Task: estimate the ML-HSE result for CsPb(BF4)3 (space group Cm).
Answer: estimated band gap 8.3 eV

Q: What does ML-HSE give for GaZrF7 (space group P21/c)?
A: The estimated band gap is 8.2 eV.

Q: What does ML-HSE give for SrY14Mg (space group P-6m2)?
A: The estimated band gap is 0.0 eV.

Task: estimate the ML-HSE result for Sc4Zn5GeMo3 (space group P321).
Answer: estimated band gap 0.0 eV

Q: What does ML-G0W0 with spin-orbit coupling give for Sc2WN4 (space group R-3)?
A: The estimated band gap is 3.5 eV.

Task: estimate the ML model of an optimally tuned hybrid result for Lu4Ta12O35S (space group Cm).
Answer: estimated band gap 3.8 eV

Task: estimate the ML-HSE result for Sr4BiIr3Rh2O14 (space group P4/nmm).
Answer: estimated band gap 0.0 eV

Q: What does ML-HSE give for ZrUIn2S6 (space group P-3m1)?
A: The estimated band gap is 1.1 eV.